Surrogate-model predictions (not first-principles results)

NaSr4GdYAl(BO3)6 (space group P1) / ML-r²SCAN0 / ΔHf: -3.18 eV/atom
Ta0.8Mg0.2O2.2 on top of gallium nitride / ML-r²SCAN with hybrid band edges (remark: a learned potential made the glass; this method failed a lab check) / conduction band offset (Ta0.8Mg0.2O2.2 relative to GaN): 1.45 eV
a-ZrO2-P2O5 (molar ratio 98:2) / ML-r²SCAN+rVV10 (remark: a learned potential made the glass) / Young's modulus E: 136 GPa
Nb2MoO7 (space group P21/c, no. 14) / ML-hybrid DFT (HSE06) / predicted band gap: 0.77 eV